Task: estimate the ML-r²SCAN+rVV10 result for a (0001)-oriented Pb<sub>6</sub>InTe<sub>8</sub> surface (R-3).
Answer: surface energy γ 0.22 J/m²

Q: What does ML-r²SCAN give for a (010)-oriented ordered Hf<sub>0.5</sub>Ti<sub>0.5</sub>O<sub>2</sub> surface (Pmc2<sub>1</sub>)?
A: The IP is 8.05 eV.

Q: What does ML-r²SCAN give for Co<sub>12</sub>TcIr (C2/m)?
A: The compression modulus is 220 GPa.

Task: estimate the ML-r²SCAN+rVV10 with HSE06 band edges result for Pn-3m Cu<sub>2</sub>O(110) deposited on I-42d CuGaS<sub>2</sub>(110).
Answer: valence band offset (Cu<sub>2</sub>O relative to CuGaS<sub>2</sub>) 0.20 eV

Q: What does an ML model of a dielectric-dependent hybrid + SOC give for LaAl0.5Sc0.5O3/Ba0.5Pb0.5SnO3 on KTaO3(001) (remark: this method failed a lab check)?
A: The conduction band offset (Ba<sub>0.5</sub>Pb<sub>0.5</sub>SnO<sub>3</sub> relative to LaAl<sub>0.5</sub>Sc<sub>0.5</sub>O<sub>3</sub>) is -3.02 eV.

Q: What does ML-r²SCAN give for a (100)-oriented SrPbSiO<sub>4</sub> surface (P2<sub>1</sub>2<sub>1</sub>2<sub>1</sub>)?
A: The surface energy γ is 0.70 J/m².

Task: estimate the ML-r²SCAN result for glassy Sc<sub>0.62</sub>Si<sub>0.21</sub>Y<sub>0.17</sub>O<sub>1.6</sub> (remark: a learned potential made the glass).
Answer: estimated bandgap energy with band tails included 4.24 eV

Q: What does ML-r²SCAN give for an isolated Nb solute atom in elemental manganese (P4<sub>1</sub>32)?
A: The solution energy referenced to the solute's elemental chemical potential is 0.06 eV.